A fitted model's guesses for real and hypothetical materials

When the neutral point defect $\mathrm{V_{Cr}}$ in Al1 Cr2 Mn1 (Fm$\bar{3}$m) (chromium chemical potential at its upper limit) is calculated with ML-r2SCAN meta-GGA, the defect formation enthalpy ΔH$_f$ is 1.1 eV.
When the junction between Si$_{0.65625}$Ge$_{0.34375}$ and Si$_{0.5625}$Ge$_{0.4375}$ on a (110) Si substrate is calculated with ML-HSE06 with spin–orbit coupling (remark: this method failed a lab check), the valence-band offset (first layer minus the second layer) is -0.1 eV.
We ran ML-r2SCAN+rVV10 with HSE06 band edges on interstitial S in Rb2S (Fm-3m) (remark: further charges may be stable) and found that its (0/-) CTL above the VBM is 2.3 eV.
We ran ML-r2SCAN meta-GGA on Cd1 Ho1 Ni4 (F$\bar{4}$3m) and found that its shear modulus is 69 GPa.
When Al1 Hg4 S6 (Cc) is calculated with ML-HSE06 hybrid DFT, the estimated band-gap energy is 0.1 eV.
We ran ML-r2SCAN meta-GGA on an In2 O8 Sr5(101) slab (I4/mmm) and found that its ionization potential is 4.4 eV.
We ran an ML model of a dielectric-dependent hybrid with spin–orbit coupling on the junction between KNb$_{0.5}$Sb$_{0.5}$O$_3$ and Ba$_{0.5}$Sr$_{0.5}$Hf$_{0.25}$Ti$_{0.75}$O$_3$ on a (001) BaTiO$_3$ substrate (remark: this method failed a lab check) and found that its valence-band offset (first layer minus the second layer) is -0.4 eV.
We ran ML-r2SCAN meta-GGA on an Au1 Cu2 F16 Ga3(10$\bar{1}$) slab (P2$_1$/m) (from the bulk band edges) and found that its ionization potential is 9.0 eV.
We ran ML-r2SCAN meta-GGA on an yttrium/a-ZrO$_2$ stack (remark: a learned potential made the glass) and found that its work of separation W$_{sep}$ without relaxation is 4.8 J/m2.
We ran ML-r2SCAN meta-GGA on the (110) surface of Cr3CoIr4 (I4/mmm) and found that its specific surface energy is 2.8 J/m2.
We ran ML-HSE06 hybrid DFT on Rh2 Sb2 V1 Y1 (P3) and found that its estimated band-gap energy is 0.9 eV.
We ran ML-HSE06 hybrid DFT on In2 Se3 Te1 Zn1 (P1) and found that its estimated band-gap energy is 1.7 eV.
We ran ML-r2SCAN+rVV10 with HSE06 band edges on nickel monosilicide (111)/barium indate (100) (remark: this method failed a lab check) and found that its E$_c$ − E$_F$ at the interface is 0.6 eV.
We ran ML-r2SCAN with HSE06 band edges on ScRh$_3$ deposited on silicon (111), with segregated Ca (remark: this method failed a lab check) and found that its E$_c$ − E$_F$ at the interface is 0.5 eV.
We ran ML-r2SCAN with HSE06 band edges on dimolybdenum nitride deposited on gallium arsenide (110) (remark: this method failed a lab check) and found that its E$_c$ − E$_F$ at the interface is 0.6 eV.
When Mn5 O15 Ti4 Zr1 (Cmm2) is calculated with ML-r2SCAN meta-GGA, the low-frequency dielectric constant is 32.